# Predictions of a model fitted to DFT for materials that may not exist (not first-principles results)

[ML-DFT-r2SCAN] trigonal BaSm₄Ti₄O₁₅ (space group P3̄c1) (remark: without LO-TO splitting): highest zone-center phonon frequency = 782 cm-1
[ML-DFT-r2SCAN] monoclinic K₂B₂H₉ (space group Pm) (remark: without LO-TO splitting): highest zone-center phonon frequency = 2673 cm-1
[ML-r2SCANh] triclinic CrW₂TeO₁₂ (space group P1) (remark: without LO-TO splitting): highest zone-center phonon frequency = 1049 cm-1
[ML-DFT-r2SCAN] TiRuTe (space group F-43m) (remark: without LO-TO splitting): highest zone-center phonon frequency = 234 cm-1
[ML-r2SCAN+rVV10] monoclinic Ti(H₂AsO₄)(AsO₄) (space group P2₁/c) (remark: without LO-TO splitting): highest zone-center phonon frequency = 3573 cm-1
[ML-DFT-r2SCAN] monoclinic AgYP₂O₇ (space group P2₁) (remark: without LO-TO splitting): highest zone-center phonon frequency = 1191 cm-1
[ML-DFT-r2SCAN] hexagonal Cs₃SrGa₃Pb₂F₁₈ (space group P6̄m2) (remark: without LO-TO splitting): highest zone-center phonon frequency = 546 cm-1
[ML-DFT-r2SCAN] rhombohedral Cu₃WO₆ (space group R3̄) (remark: without LO-TO splitting): highest zone-center phonon frequency = 844 cm-1
[ML-r2SCAN+U] monoclinic BaVF₄ (space group P2₁/c) (remark: without LO-TO splitting): highest zone-center phonon frequency = 484 cm-1
[ML-DFT-HSE06] rhombohedral KSmS₂ (space group R3̄m) (remark: without LO-TO splitting): highest zone-center phonon frequency = 270 cm-1
[ML-PBEsol+U] rhombohedral Ba₄NaF₁₀ (space group R3̄m) (remark: without LO-TO splitting): highest zone-center phonon frequency = 342 cm-1
[ML-DFT-r2SCAN] CoSi2Ge2Ir4Pd (space group Fddd) (remark: without LO-TO splitting): highest zone-center phonon frequency = 408 cm-1
[ML-r2SCANh] orthorhombic ZrSn₇O₁₆ (space group Immm) (remark: without LO-TO splitting): highest zone-center phonon frequency = 789 cm-1
[ML-r2SCAN+rVV10] rhombohedral Rb₃AuS₂ (space group R3̄c) (remark: without LO-TO splitting): highest zone-center phonon frequency = 345 cm-1
[ML-DFT-r2SCAN] triclinic Ti₂Ta₃V₃O₁₆ (space group P1) (remark: without LO-TO splitting): highest zone-center phonon frequency = 853 cm-1
[ML-r2SCAN+rVV10] monoclinic YAl₂BiTe₄ (space group P2/m) (remark: without LO-TO splitting): highest zone-center phonon frequency = 264 cm-1
[ML-DFT-r2SCAN] SrFe2Te4 (space group P21) (remark: without LO-TO splitting): highest zone-center phonon frequency = 249 cm-1
[ML-r2SCAN+rVV10] monoclinic BiNF₃ (space group C2/c) (remark: without LO-TO splitting): highest zone-center phonon frequency = 2570 cm-1
[ML-r2SCAN+rVV10] orthorhombic KTlAg₂Te₂ (space group Pnma) (remark: without LO-TO splitting): highest zone-center phonon frequency = 150 cm-1
[ML-DFT-r2SCAN] KCaP3O9 (space group Pnma) (remark: without LO-TO splitting): highest zone-center phonon frequency = 1345 cm-1
[ML-DFT-r2SCAN] tetragonal AgCuIn₂Se₄ (space group I4̄2m) (remark: without LO-TO splitting): highest zone-center phonon frequency = 212 cm-1
[ML-r2SCAN+U] monoclinic Sr₇Y₂Co₉Cu₁₄O₄₀ (space group C2) (remark: without LO-TO splitting): highest zone-center phonon frequency = 655 cm-1
[ML-DFT-r2SCAN] tetragonal Ag₃MnS₄ (space group I4̄2m) (remark: without LO-TO splitting): highest zone-center phonon frequency = 371 cm-1
[ML-r2SCANh] orthorhombic NaErSn₂O₆ (space group Pmn2₁) (remark: without LO-TO splitting): highest zone-center phonon frequency = 753 cm-1